Surrogate-model predictions

formula & space group & case & method & remark & (0/2−) transition level above the valence band [eV] \\
\hline
α-Al$_2$O$_3$ & R$\bar{3}$c, no. 167 & $\mathrm{P_{Al}}$-$\mathrm{B_{Al}}$ & ML-hybrid DFT (HSE06) & shallow levels aren't counted & 6.12 \\